formula & space group & case & method & remark & result \\
\hline
NaPSn & Pnma & antisite tin on the sodium sublattice, growth conditions most conducive to defect formation & ML-r²SCAN with HSE06 band edges & further charges may be stable & defect formation energy E^f for a mid-gap Fermi level 0.85 eV \\
melt-quenched amorphous Mg$_{0.41}$Si$_{0.38}$Al$_{0.21}$O$_{1.485}$ & - & - & ML-DFT-r2SCAN & a learned potential made the glass & ΔE$_f$ -2.97 eV per atom \\
TiVZn & P2$_1$/m & - & ML-DFT-r2SCAN & - & predicted energy band gap 0.00 eV \\
BiCa$_3$MnO$_6$ & P2$_1$/c & - & ML-r²SCAN+U & - & m$_h$* 2.88 m₀ \\
(112)-oriented MgRuSn surface & I4mm & - & ML-RPBE & - & RPBE E$_{ad}$(CH$_3$) 0.52 eV \\
melt-quenched amorphous Ga$_{0.21}$Te$_{0.45}$Se$_{0.26}$S$_{0.08}$ & - & - & ML-r²SCAN+D3 & a learned potential made the glass & predicted energy gap excluding band tails 1.06 eV \\
1L PdSe$_2$/Co(10$\bar{1}$0) interface & - & - & ML-r²SCAN+rVV10 with HSE06 band edges & this method failed a lab check & Schottky barrier height for electrons 1.11 eV \\
ordered Ba$_5$HfSi$_{1.5}$Ge$_{2.5}$N$_{10}$ & P$\bar{3}$m1 & - & ML-DFT-r2SCAN & - & m$_h$* 1.80 m₀ \\
AlGeTe3 & P-31m & - & ML-DFT-r2SCAN & - & electronic contribution to the dielectric constant 10.3 \\
In & P6$_3$/mmc & dilute limit of Ti doping & ML-DFT-r2SCAN & - & heat of solution with respect to the pure elemental solute 0.42 eV \\
crystalline Ta$_3$AlN$_4$/amorphous SiO$_2$ & - & - & ML-DFT-r2SCAN & a learned potential made the glass; this method failed a lab check & effective work function 4.06 eV \\
Bi(0001) in contact with SrO(110) (rock salt structure) & - & - & ML-r²SCAN+rVV10 with HSE06 band edges & - & Schottky barrier height for electrons 1.74 eV \\